Surrogate-model predictions

GaP in F-43m, Co on interstitial sites with charge +3, zinc-blende by ML-estimated r2SCAN => migration enthalpy 1.22 eV
monoclinic ZrO2, C_Zr-O_i pair by ML-estimated HSE06 => binding energy evaluated at the conduction band's bottom -0.47 eV
MgO in Fm-3m, P migration by the vacancy mechanism, rock-salt, on O's site, paired with a vacancy of O, charge +3 by ML-predicted r2SCAN => migration barrier 2.53 eV
beta-Si3N4 in P63/m, Si occupying one N site paired with Cd occupying one Si site at nearest-neighbour distance by surrogate HSE06 (remark: shallow levels aren't counted) => transition level above valence band (+2/+1) 1.55 eV
β-Ga2O3 in C2/m, complex of a K_Ga substitution and tungsten substituting for gallium by estimated HSE06 => complex binding energy, K_Ga(-2) + W_Ga(+1) → K_Ga–W_Ga(-1) 0.94 eV
4H-SiC, Bi_Si-Mn_i complex by ML-predicted HSE06 (remark: shallow levels aren't counted) => thermodynamic 0/-1 level above the valence band 2.65 eV
tungstenite (WS2) in P63/mmc, first-neighbour pair formed by an interstitial O atom and a single Li atom replacing W by ML-HSE06 (remark: shallow levels aren't counted) => transition level above valence band (-2/-3) 1.27 eV
orthorhombic Si2N2O, N at a site normally held by Si paired with one Ga atom in place of a host O atom at nearest-neighbour distance by estimated HSE06 (remark: shallow levels aren't counted) => transition level above valence band (+2/+1) 1.36 eV
Y2O3, Ti_Y-V_Y pair with charge -4, bixbyite by ML-estimated HSE06 => activation energy for migration 2.48 eV
crystalline InGaZnO4, with Ga and Zn ordered in rows, As on Ga's site next to As on O's site by ML-estimated HSE06 => fixed-charge binding energy for As_Ga(+2) + As_O(+5) → As_Ga–As_O(+7) -2.12 eV
zinc-blende AlAs, Be_Al-Ca_Al pair by ML-estimated HSE06 (remark: shallow levels aren't counted) => energy of the -1/-2 transition above the valence band top 0.78 eV
monoclinic HfO2, B on the Hf sublattice as a nearest neighbour of interstitial H by ML-estimated HSE06 => reaction energy gain for B_Hf(-1) + H_i(-1) → B_Hf–H_i(-2) 1.16 eV
zinc-blende InP in F-43m, nearest-neighbor pair of substitutional P on the In sublattice and substitutional Ga on the P sublattice by ML-predicted HSE06 => binding energy (positive if they attract) (between neutral defects) 2.5 eV
hafnon, HfSiO4, Ag at a site normally held by Hf paired with Mg on the Hf sublattice at nearest-neighbour distance by surrogate HSE06 => binding energy for E_F pinned at mid-gap -1.69 eV
anatase TiO2, Zn-on-Ti substitution and one Mn atom in place of a host Ti atom on neighbouring sites by ML-predicted HSE06 (remark: shallow levels aren't counted) => +3/+1 level below the conduction band minimum 2.82 eV
hexagonal GaN, one Ti atom in place of a host Ga atom in the first coordination shell of Sc at a site normally held by Ga by ML-HSE06 => binding energy of the +1 complex 0.13 eV